# Predictions of a model fitted to DFT (not calculations)

NaInSe2 in P3m1 by ML-r2SCAN => estimated E_gap 1.08 eV
Sc2Ti2SiNiBiO11 in Cc by ML-r²SCAN+U => estimated E_gap 1.01 eV
Ag2Bi4Te7 in P-3m1 by ML-r²SCAN+D4 => estimated E_gap 0.44 eV
NbTaGa in Fmmm by ML-r2SCAN => estimated E_gap 0.00 eV